In place of calculations or measurements, all entries below give a machine-learned model's estimate of what the named method would yield. Some random noise has been added.

The estimated r²SCAN value of the segregation energy for the Ti₃Au (relaxed from COD 1510314)/Ge(110) heterointerface hosting the Bi_Ge substitutional defect (remark: an idealized interface) is -1.1 eV.
Turning to interstitial ruthenium at the interface between Al and Si(111) (remark: an idealized interface), the estimated r²SCAN dopant segregation energy (best interface site relative to the semiconductor interior, negative if the interface is preferred) amounts to -2.8 eV.
For the best-site segregation energy (interface minus semiconductor interior) of the Ge_Si substitutional defect where ScP (relaxed from COD 2310238) meets Si(001) (remark: an idealized interface), estimated r²SCAN yields 0.0 eV.
We report the estimated r²SCAN bulk-to-interface transfer energy (dopant energy at the best interface site minus that in the semiconductor) for a single sodium interstitial at the interface of YGe on Ge(001) (remark: an idealized interface) as about -0.97 eV.
Evaluating the best-site segregation energy for a single niobium interstitial where Cd meets SiGe(110) (remark: an idealized interface) with estimated r²SCAN gives about -1.28 eV.
Note on selenium on the Si sublattice at the buried interface of ScRh-covered SiGe(110) (remark: an idealized interface): solute segregation energy (energy with the dopant at its preferred interface site less that with it in the semiconductor) with estimated r²SCAN is about -1.36 eV.
Note on scandium at an interstitial site where TiAl₂ (relaxed from COD 1528043) meets Ge(001) (remark: an idealized interface): segregation energy (minimum dopant energy over interface sites minus its energy within the semiconductor) with estimated r²SCAN is -1.78 eV.
The estimated r²SCAN data give the bulk-to-interface transfer energy (dopant energy at the best interface site minus that in the semiconductor) for the lithium interstitial at the interface between Ni₂B and Ge(001) (remark: an idealized interface) as -1.08 eV.
Turning to the a-Ga₂O₃/Ge(001) heterointerface hosting an interstitial hydrogen atom (remark: an idealized interface; a learned potential made the glass), the estimated r²SCAN bulk-to-interface transfer energy (dopant energy at the best interface site minus that in the semiconductor) amounts to -2.8 eV.
Based on estimated r²SCAN, the interface segregation energy (referenced to the dopant inside the semiconductor, negative if the best interface site attracts it) for a single fluorine interstitial at the Ge(110) face beneath a layer of HfAl₃ (D023) (remark: an idealized interface) is estimated at about -1.7 eV.
